Values estimated by a neural network for materials that may not exist (not first-principles results):

* Fm-3m YSe(100) on Aea2 Si2CN4(100): ML-r²SCAN+rVV10 (remark: this method failed a lab check) work of separation per unit area 1.3 J m-2
* Mo5Si3(100) on top of BaHfN2(001): ML-r²SCAN+rVV10 (remark: this method failed a lab check) work of separation per unit area 1.8 J m-2